The following values are all machine-learning estimates of the named functional's results, rather than calculations or measurements. Some random noise has been added.

The binding energy (positive if they attract) (between neutral defects) that ML-predicted DFT-HSE06 assigns to the tin–arsenic complex (Sn(Mg)–As(Mg)) in B1 MgO is about 1.5 eV.
The short answer is that the ML-predicted DFT-HSE06 pairing energy (neutral pair from neutral constituents, positive means attraction) for the (Sn_{Cu}–Ti_{i}) defect complex in cuprite (Cu2O) is 0.5 eV.
If ML-predicted r2SCAN+rVV10 is used for the molybdenum(110)/zirconium nitride (110) (rock salt structure) stack with O at 1/2 monolayer coverage between the layers (remark: this method has passed no lab check, and failed one on pairs that react), the resulting relaxed work of separation is 1.53 J m-2.
When the (Cu_Si–Mn_Si) defect complex in zinc blende SiGe (ordered alloy) is treated with ML-predicted DFT-HSE06, the pair binding energy (energy released on pairing) for neutral pair from neutral constituents is 0.4 eV.
For Ba on Zn's site next to Cl on O's site in wurtzite ZnO (P63mc), the binding energy (positive if they attract) (between neutral defects) expected from ML-predicted DFT-HSE06 is about 0.1 eV.
With exchange and correlation described by ML-predicted DFT-r2SCAN, the interface segregation energy for Ag at an interstitial site at the plane of contact between a-Zr0.6Tm0.4O1.54N0.17 and silicon(100) (remark: an idealized interface; a learned potential made the glass) is -3.0 eV.
The binding energy of the complex for neutral pair from neutral constituents (positive means attraction) for a nearest-neighbor Si_O–Al_i pair in ceria (CeO2), according to ML-predicted DFT-HSE06, is 0.9 eV.
For the binding energy (positive if they attract) (between neutral defects) of a vacancy of Ca next to Al on Ca's site in CaF2 (Fm-3m), ML-predicted DFT-HSE06 yields about 6.5 eV.
In this work, the binding energy for neutral pair from neutral constituents (positive means attraction) for the strontium–vacancy complex (Sr(Sn)–V(Sn)) in α-tin monoxide at the ML-predicted DFT-HSE06 level is 0.39 eV.
